Machine-learning estimates, not calculations

Calculations on the Nb₃Ge (111)/TiRe (100) interface with ML-predicted r²SCAN+rVV10 yield a separation work of 5.5 J/m².

With ML-predicted r²SCAN+rVV10, we obtain for Fm-3m Na2S(111) on P4/nmm LaOF(101) a separation work of 0.4 J/m².

Calculations on the V₆Si₅ (110)/TaB (010) interface with ML-predicted r²SCAN+rVV10 yield a separation work of 5.3 J/m².

Calculations on P-3m1 Ta2C(0001) on Pm-3m TmIn3(110) with ML-predicted r²SCAN+rVV10 yield a separation work of 3.1 J/m².

With ML-predicted r²SCAN+rVV10, we obtain for the bcc W (100)/ThS₂ (100) interface (remark: this method failed a lab check: work of separation) a separation work of 2.4 J/m².

Calculations on the Hf (0001)/β-W (110) interface with ML-predicted r²SCAN+rVV10 yield a separation work of 4.9 J/m².

With ML-predicted r²SCAN+rVV10, we obtain for the TaB (111)/TaNi₂ (001) interface a separation work of 4.8 J/m².

Calculations on the CdSnAs₂ (101)/TiO₂ (110) [P4₂/mnm] interface with ML-predicted r²SCAN+rVV10 yield a separation work of 0.4 J/m².